Machine-learning estimates, not calculations

Compound; Theory; Remark; Work of interfacial separation [J m-2]
film of Tb2O2Te(101) on TlInS2(0001); estimated r²SCAN+rVV10; -; 0.63
film of IrO2(100) on In4Te3(010); estimated r²SCAN+rVV10; this method failed a lab check: work of separation; 1.48